At the ML-r²SCAN+rVV10 level, Sn2ZrF8 (C2/m) shows a mh of 2.06 m₀.
At the ML-DFT (r2SCAN) level, a neutral Vac_S center in In5P3S3 (Pmm2) (under sulfur-rich conditions) shows a defect formation enthalpy ΔHf of 1.63 eV.